Surrogate-model predictions

## 4H-CSi, defect pair of a magnesium substitutional on carbon and a vanadium substitutional on silicon
ML-estimated HSE06 results
association energy (Mg<sub>C</sub><sup>2+</sup> + vanadium<sub>Si</sub><sup>1+</sup> ⇌ (Mg<sub>C</sub>-vanadium<sub>Si</sub>)<sup>3+</sup>, > 0 is attractive): 0.59 eV

## monoclinic O<sub>2</sub>Zr in P2<sub>1</sub>/c, #14, defect pair of an interstitial fluorine atom and an interstitial vanadium atom
ML-HSE06 results
association energy (F<sub>i</sub><sup>1-</sup> + vanadium<sub>i</sub><sup>1-</sup> ⇌ (F<sub>i</sub>-vanadium<sub>i</sub>)<sup>2-</sup>, > 0 is attractive): 0.15 eV